A fitted model's guesses for known or invented materials

Hf9Mn3Ru2Pt2 (P2/c) was studied in ML-r²SCAN, where its intraband plasma frequency equals 2.27 eV.

Within ML-r2SCAN+rVV10, BaMgSc6Sb2P5 (P31m) is found to have an intraband plasma frequency of 2.58 eV.

W2Mn4Ga3C3 (C2/c) was studied in ML-r²SCAN, where its intraband plasma frequency equals 2.12 eV.

NaZnGe (Imm2) was studied in ML-r2SCAN, from the Fermi surface, where its mean plasma frequency equals 3.28 eV.

Within ML-r²SCAN, GaSi2 (Pmna) is found to have an intraband plasma frequency of 3.98 eV.

IrGa2Al (Cmcm) was studied in ML-r²SCAN, where its intraband plasma frequency equals 4.43 eV.

Zr4Ta9Mn2Si14Pt (R-3m) was studied in ML-r2SCAN, from the Fermi surface, where its mean plasma frequency equals 2.28 eV.

Sr2Ni2Ga15 (R-3m) was studied in ML-r²SCAN, where its intraband plasma frequency equals 4.15 eV.